Students should remember that SiTe has an ML-estimated work function of 4.2 eV. Students should remember that the magnesium tin nitride Mg$_{0.63}$Sn$_{1.37}$N$_2$ has an ML-estimated work function of 4.28 electron-volts.